Predictions of a model fitted to DFT (not first-principles results):

- TiC on AlGaSb2(110): ML-r2SCAN with HSE06 band edges (remark: this method failed a lab check) Schottky barrier height for electrons 0.3 eV
- YH2 on Ge(110): ML-r2SCAN with HSE06 band edges (remark: this method failed a lab check) Schottky barrier height for electrons 0.5 eV
- Ni2Si on H-terminated diamond(001): ML-r2SCAN with HSE06 band edges (remark: this method failed a lab check) Schottky barrier height for electrons 4.9 eV
- YRh2 on diamond(001): ML-r2SCAN with HSE06 band edges (remark: this method failed a lab check) Schottky barrier height for electrons 4.1 eV
- ScNi2 on diamond(001): ML-r2SCAN with HSE06 band edges (remark: this method failed a lab check) Schottky barrier height for electrons 4.0 eV
- ZrMo2 on Si(111): ML-r2SCAN with HSE06 band edges (remark: this method failed a lab check) Schottky barrier height for electrons 0.3 eV
- ZrW2 on 3C-SiC(001): ML-r2SCAN with HSE06 band edges (remark: this method failed a lab check) Schottky barrier height for electrons 0.4 eV
- PdGe on InAlAs2(110): ML-r2SCAN with HSE06 band edges (remark: this method failed a lab check) Schottky barrier height for electrons 0.6 eV
- Mg2Er on AlGaN2(000-1): ML-r2SCAN with HSE06 band edges (remark: this method failed a lab check; 4f levels left out) Schottky barrier height for electrons 1.5 eV
- MgIn on 3C-SiC(001): ML-r2SCAN with HSE06 band edges (remark: this method failed a lab check) Schottky barrier height for electrons 0.4 eV
- TaPt3 on ZnS(110): ML-r2SCAN with HSE06 band edges (remark: this method failed a lab check) Schottky barrier height for electrons 1.5 eV
- HfGa2 on 3C-SiC(001): ML-r2SCAN with HSE06 band edges (remark: this method failed a lab check) Schottky barrier height for electrons 0.5 eV